# Properties predicted by machine learning (not first-principles results)

Be₈SiGeN₄O₆ (C2/m, No. 12)
functional: ML-r2SCAN meta-GGA
E_form: -2.14 eV/atom

Hf8Sc4Co6Cu3Ir3 (I4/mmm)
functional: ML-r2SCAN meta-GGA
E_form: -0.51 eV/atom

Ti5ZnV2 (Amm2)
functional: ML-r2SCAN meta-GGA
E_form: -0.02 eV/atom

BaCrCoP₂ (barium chromium cobalt phosphide) (I-4m2, No. 119)
functional: ML-r2SCAN meta-GGA
E_form: -0.86 eV/atom

InGa5N4 (C2/m)
functional: ML-r2SCAN meta-GGA
E_form: -0.28 eV/atom

Na₉Eu₇Fe₇NiH₄₇ (P-62m, No. 189)
functional: ML-r2SCAN meta-GGA
E_form: -0.36 eV/atom

Ba₃TiAl₃Cu₃Pt₉ (Cmcm, No. 63)
functional: ML-r2SCAN meta-GGA
E_form: -0.82 eV/atom

K₂LiNb₆Cl₁₈ (potassium lithium niobium chloride) (P1, No. 1)
functional: ML-r²SCAN+U
E_form: -1.70 eV/atom

Ba₃GeS₅ (Pnma, No. 62)
functional: ML-r²SCAN+rVV10
E_form: -1.91 eV/atom

Fe₃Co₂Sn₆Mo₉W₁₀ (P3, No. 143)
functional: ML-r2SCAN meta-GGA
E_form: 0.08 eV/atom

Hg₁₆H₁₂Cl₂O₂ (P1, No. 1)
functional: ML-r²SCAN+rVV10
E_form: -0.17 eV/atom

CaMgGe₂AsP₃ (C2, No. 5)
functional: ML-r²SCAN+rVV10
E_form: -0.48 eV/atom